# Values estimated by a neural network for known or invented materials

* CaNaBiF6 in P42nm: ML-r2SCAN conduction-band effective mass parallel to the ab plane 2.16 m₀
* K₂CeF₆ in P3̄m1: ML-r2SCAN conduction-band effective mass parallel to the ab plane 47 m₀